Properties predicted by machine learning (not first-principles results)

With ML-r²SCAN+rVV10, we obtain for the Tl(0001)–Co-ended CoSi(111) interface (remark: this method failed a lab check) an interface separation energy of 1.58 J/m^2.
With ML-r²SCAN+rVV10, we obtain for the Au(111)–VB(101) interface (remark: this method failed a lab check) an interface separation energy of 2.83 J/m^2.
Calculations on the Tl(0001)–polar orthorhombic hafnia-type HfO2(110) interface with ML-r²SCAN+rVV10 (remark: this method failed a lab check) yield an interface separation energy of 0.76 J/m^2.
With ML-r²SCAN+rVV10, we obtain for the AgMg(110)–MgCO3(10−14) interface (remark: this method failed a lab check) an interface separation energy of 0.50 J/m^2.
With ML-r²SCAN+rVV10, we obtain for the Bi(0001)–quartz-type SiO2(0001) interface (remark: this method failed a lab check) an interface separation energy of 0.19 J/m^2.
Calculations on the Bi(0001)–α-cristobalite-type SiO2(001) interface with ML-r²SCAN+rVV10 (remark: this method failed a lab check) yield an interface separation energy of 0.75 J/m^2.
With ML-r²SCAN+rVV10, we obtain for Al3Sc(111) on PbWO4(001) (scheelite structure) (remark: this method failed a lab check) an interface separation energy of 0.92 J/m^2.
With ML-r²SCAN+rVV10, we obtain for the Al(001)–WB(112) interface (remark: this method failed a lab check) an interface separation energy of 2.92 J/m^2.
With ML-r²SCAN+rVV10, we obtain for the Pb(111)–Li2O(111) interface (remark: this method failed a lab check) an interface separation energy of 0.36 J/m^2.
With ML-r²SCAN+rVV10, we obtain for the CuAu(101)–Ga-ended Ti2GaC(0001) interface (remark: this method failed a lab check) an interface separation energy of 2.70 J/m^2.
With ML-r²SCAN+rVV10, we obtain for the Tl(0001)–ReB2(10−10) interface (remark: this method failed a lab check) an interface separation energy of 1.90 J/m^2.
Calculations on the Pd(111)–Ti2N(111) interface with ML-r²SCAN+rVV10 (remark: this method failed a lab check) yield an interface separation energy of 3.96 J/m^2.
With ML-r²SCAN+rVV10, we obtain for Zn(0001) on Ti-ended Ti2AlC(0001) (211 MAX structure) (remark: this method failed a lab check) an interface separation energy of 3.52 J/m^2.
With ML-r²SCAN+rVV10, we obtain for Pt(001) on NiGe(210) (MnP structure) (remark: this method failed a lab check) an interface separation energy of 3.59 J/m^2.
With ML-r²SCAN+rVV10, we obtain for the Ba(110)–SrO-ended SrTiO3(001) interface (remark: this method failed a lab check) an interface separation energy of 1.04 J/m^2.
Calculations on the Re(0001)–polar orthorhombic hafnia-type HfO2(210) interface with ML-r²SCAN+rVV10 (remark: this method failed a lab check) yield an interface separation energy of 1.58 J/m^2.
Calculations on Ru(0001) on C-ended MoC(0001) (tungsten carbide structure) with ML-r²SCAN+rVV10 (remark: this method failed a lab check) yield an interface separation energy of 6.54 J/m^2.
Calculations on the Tl(0001)–CaCO3(10−14) interface with ML-r²SCAN+rVV10 (remark: this method failed a lab check) yield an interface separation energy of 0.35 J/m^2.
With ML-r²SCAN+rVV10, we obtain for the Cu3Au(111)–OsB2(210) interface (remark: this method failed a lab check) an interface separation energy of 2.87 J/m^2.
Calculations on Pb(111) on TaN(110) (rock salt structure) with ML-r²SCAN+rVV10 (remark: this method failed a lab check) yield an interface separation energy of 1.98 J/m^2.
Calculations on Cu3Au(111) on SrHfO3(001) (orthorhombic perovskite structure) with ML-r²SCAN+rVV10 (remark: this method failed a lab check) yield an interface separation energy of 1.11 J/m^2.
With ML-r²SCAN+rVV10, we obtain for the Rh(001)–HfSi2(111) interface (remark: this method failed a lab check) an interface separation energy of 5.00 J/m^2.
With ML-r²SCAN+rVV10, we obtain for the Ni(001)–B-ended TaB2(0001) interface (remark: this method failed a lab check) an interface separation energy of 4.61 J/m^2.
With ML-r²SCAN+rVV10, we obtain for the CoAl(110)–WO3(010) interface (remark: this method failed a lab check) an interface separation energy of 1.01 J/m^2.